La3BN2 (space group Immm) by an ML model of the bands' velocities (r²SCAN, with PBEsol's spin-orbit correction) => plasma energy ħω_p (r2SCAN) 3.04 eV
Sr2BiGa3 (space group Fmmm) by ML-DFT (r2SCAN) => plasma frequency ω_p 3.05 eV
Tm4Pd3Ge (space group P4/mmm) by ML-DFT (r2SCAN) => plasma frequency ω_p 4.66 eV
La3Al10WN12 (space group P-42m) by ML-DFT (r2SCAN) => plasma energy ħω_p (r2SCAN) 1.83 eV
CdIn (space group P4/mmm) by ML-DFT (r2SCAN) => plasma frequency ω_p 9.87 eV
W14FeRu (space group P4/mmm) by ML-DFT (r2SCAN) => plasma frequency ω_p 4.88 eV
Y2Ru (space group I4/mcm) by ML-DFT (r2SCAN) => plasma frequency ω_p 3.05 eV
Ti4SnSe8 (space group P-3m1) by ML-r²SCAN+rVV10 => plasma frequency ω_p 1.98 eV
Ca2Ni4GeP3 (space group P4mm) by ML-DFT (r2SCAN) => plasma frequency ω_p 4.49 eV
Zr3In2GaAu4 (space group R-3m) by ML-DFT (r2SCAN) => plasma frequency ω_p 2.94 eV
Sc7Zn14Co2CuSnRh7 (space group P-1) by ML-DFT (r2SCAN) => plasma frequency ω_p 2.71 eV
Sr3Li4Zn30Au2 (space group Imm2) by ML-DFT (r2SCAN) => plasma frequency ω_p 4.41 eV
Bi2PdH6 (space group Cmmm) by ML-DFT (r2SCAN) => plasma frequency ω_p 4.58 eV
NiPdGe2 (space group P-4) by ML-DFT (r2SCAN) => plasma energy ħω_p (r2SCAN) 4.05 eV
PtScIrAg (space group F-43m) by ML-DFT (r2SCAN) => plasma frequency ω_p 5.10 eV
La3As2Se (space group Fddd) by ML-r²SCAN+rVV10 => plasma frequency ω_p 3.55 eV
Sc2PdCuCr6 (space group Fm-3m) by ML-DFT (r2SCAN) => plasma frequency ω_p 2.20 eV
Sc2FeAl4Si2 (space group I4/mmm) by ML-DFT (r2SCAN) => plasma frequency ω_p 2.60 eV
La2Rh4GeAs3 (space group Pm) by ML-DFT (r2SCAN) => plasma frequency ω_p 3.11 eV
Ca2FePt2 (space group Immm) by ML-DFT (r2SCAN) => plasma frequency ω_p 3.67 eV
Ba11La2InCu2Se16 (space group I-42m) by ML-r²SCAN+rVV10 => plasma frequency ω_p 1.08 eV
NbCo47Ga16 (space group Fmm2) by ML-DFT (r2SCAN) => plasma frequency ω_p 3.34 eV
Zr5Pd4Zn (space group Cmc21) by ML-DFT (r2SCAN) => plasma frequency ω_p 2.61 eV
Hf3TaAlCu4Ge4 (space group C2/m) by ML-DFT (r2SCAN) => plasma frequency ω_p 2.83 eV
HfCu3 (space group Pm-3m) by ML-r²SCAN, from the Fermi surface => ⟨ω_p⟩ 5.33 eV
Sr2Co3PdGa4 (space group P-4m2) by ML-DFT (r2SCAN) => plasma frequency ω_p 2.27 eV
Sr3Al (space group Cmcm) by ML-DFT (r2SCAN) => plasma frequency ω_p 1.96 eV
Sm4Te3 (space group Pm-3m) by ML-r²SCAN, from the Fermi surface => ⟨ω_p⟩ 3.88 eV
NbVAs (space group Pnma) by ML-DFT (r2SCAN) => plasma frequency ω_p 3.69 eV
Ta2Ti6Mo2C8N (space group I4/mmm) by ML-r²SCAN, from the Fermi surface => ⟨ω_p⟩ 4.37 eV
CaLaY4Mn2 (space group Pmmm) by ML-DFT (r2SCAN) => plasma frequency ω_p 1.86 eV
LaMnRuSi2 (space group I-4m2) by ML-DFT (r2SCAN) => plasma frequency ω_p 3.16 eV